Surrogate-model predictions

[ML-predicted r2SCAN+rVV10] Fm-3m RbBr (100) deposited on P42/mnm SnO2 (100): work of separation = 0.35 J/m²
[ML-predicted r2SCAN+rVV10] Im-3m Mo (110) deposited on P63/mmc MoTe2 (0001) (remark: this method failed a lab check: work of separation): work of separation = 1.6 J/m²
[ML-predicted r2SCAN+rVV10] Fm-3m Pd (100) deposited on Pm-3m MgAu (100): work of separation = 3.61 J/m²
[ML-predicted r2SCAN+rVV10] Im-3m W(100) on P-421m AgYTe2(101) (remark: this method failed a lab check: work of separation): work of separation = 2.22 J/m²
[ML-predicted r2SCAN+rVV10] I4/mcm Zr2Si (001) deposited on Fd-3m LaRu2 (111): work of separation = 3.12 J/m²
[ML-predicted r2SCAN+rVV10] R-3m HgIn (10-14) deposited on I4/mcm Ta2B (101): work of separation = 2.66 J/m²
[ML-predicted r2SCAN+rVV10] Pmmn Cu3Sn (100) deposited on Pnma PtSi (100): work of separation = 2.47 J/m²
[ML-predicted r2SCAN+rVV10] P63/mmc Ti2AlN (0001) deposited on P63/mmc Tl (10-10): work of separation = 2.39 J/m²
[ML-predicted r2SCAN+rVV10] I4/mmm ZrAl3(001) on C2/m TiO(20-1): work of separation = 2.17 J/m²
[ML-predicted r2SCAN+rVV10] R-3m Sb (01-15) deposited on P3121 Te (10-10) (remark: this method failed a lab check: work of separation): work of separation = 0.26 J/m²
[ML-predicted r2SCAN+rVV10] I4/mmm TiAl3 (101) deposited on P63/mmc Ru (10-11): work of separation = 5.02 J/m²
[ML-predicted r2SCAN+rVV10] Pm-3m YPt3 (100) deposited on P63/mmc Zr (0001): work of separation = 5.73 J/m²